Machine-learned estimates follow: all values approximate what the named method would give, and none is a calculation or measurement. Some random noise has been added.

Within estimated r²SCAN+rVV10, the relaxed work of separation for the Ti(0001)/orthorhombic perovskite-type LaScO3(010) interface after the addition of an amount of H equivalent to 0.62 ML (remark: this method failed a lab check: a work of adhesion's change between two substrates) comes to 2.1 J/m².
For the work of separation after relaxation for Sb(0001) in contact with ZrO2-ended cubic perovskite-type BaZrO3(001) across an interface containing 4.9e14 atoms/cm² of Cr (remark: not checked against measurements), the estimated r2SCAN value is 0.68 J/m².
What does estimated r²SCAN+rVV10 give for the relaxed separation work (lower of the values for leaving the impurity on the film or on the substrate) of the Pd(001)-on-rutile-type RuO2(110) interface carrying F at 13.3 atoms per nm² (remark: this method has passed no lab check, and failed one on pairs that react)? 1.2 J/m².
Q: What is the estimated r²SCAN+rVV10 work of adhesion (energy per area to part the interface into relaxed surfaces, leaving the impurity where the energy is lower) for the interface between CoAl(110) and WSi-ended W5Si3-type W5Si3(110) containing Cr at 0.38 monolayer coverage (remark: this method has passed no lab check, and failed one on pairs that react)? A: 4.04 J/m².
The interfacial work of separation (both surfaces relaxed, impurity retained by the one that binds it more strongly) obtained with estimated r2SCAN for a layer of Sn(100) on a substrate of wolframite-type ZnWO4(010) with Si at 9.9 atoms per nm² sandwiched between them (remark: not checked against measurements) is 0.36 J/m².
For CuAu(101) deposited over F at 8.6 atoms per nm² on TaN(110) (rock salt type) (remark: not checked against measurements), the estimated r2SCAN relaxed separation work is 0.3 J/m².
In this work, the work of separation (relaxed, with the impurity staying on whichever surface gives the lower energy) for the Au(001)/Ru-ended caesium chloride-type RuSi(111) boundary decorated with 1.2e15 atoms/cm² of Si (remark: not checked against measurements) at the estimated r2SCAN level is 1.62 J/m².
The estimated r²SCAN+rVV10 result for the relaxed interfacial work of separation of the Ag(111)/B-type pentoxide-type Nb2O5(111) junction incorporating 1/2 ML of O (remark: this method failed a lab check: a work of adhesion's change between two substrates) is 1.35 J/m².
Within the estimated r2SCAN approximation, the interfacial work of separation for the Ir(001)/B-type pentoxide-type Ta2O5(110) interface with 1/3 ML of B (remark: not checked against measurements) takes the value about 0.8 J/m².
If estimated r2SCAN is used for Rh(111)/wurtzite-type ZnO(10-10) with 7.0 atoms/nm² of O between film and substrate (remark: not checked against measurements), the resulting work of separation after relaxation is 0.4 J/m².
The relaxed work of separation (impurity left on the energetically preferred surface) that estimated r2SCAN assigns to W(110) on rock salt-type MgO(001) with N at a coverage of 0.83 ML trapped beneath the film (remark: not checked against measurements) is about 0.4 J/m².
Note on CuPd(110) bonded to delafossite-type PtCoO2(01-12) with P at a coverage of 0.38 ML in between (remark: not checked against measurements): relaxed work of separation (cost per unit area of detaching the film, with the impurity on the more favourable face) with estimated r2SCAN is about 1.12 J/m².
For ilmenite-type MgTiO3(10-14) coated with Ni(001), with 4.0 atoms/nm² of C at the boundary (remark: not checked against measurements), the work of adhesion (energy per area to part the interface into relaxed surfaces, leaving the impurity where the energy is lower) at the estimated r2SCAN level of theory is 0.8 J/m².
Estimated r²SCAN+rVV10 predicts the separation energy per unit area (after relaxation, impurity kept on the side that minimizes the energy) for the La(111)/Hf-ended aluminium diboride-type HfB2(0001) interface with B at an areal density of 6.5 nm^-2 (remark: this method has passed no lab check, and failed one on pairs that react) to be 3.5 J/m².
The table lists the estimated r2SCAN relaxed work of separation (impurity left on the energetically preferred surface) for the Fe(110)/rock salt-type HfC(001) interface with 5.3e14 atoms/cm² of Cl (remark: not checked against measurements) as about 0.22 J/m².
